BaZnPF in P4/nmm | ML-HSE06 | ε_inf: 6.13
Ca2BiInTe5 in Cmc21 | ML-r2SCAN | ε_inf: 10.5
Dy3GaO6 in Cmc2_1 | ML-r2SCAN | ε_inf: 3.89
KErMg4V2O10 in Cm | ML-r2SCAN and r2SCAN+rVV10 | ε_inf: 4.03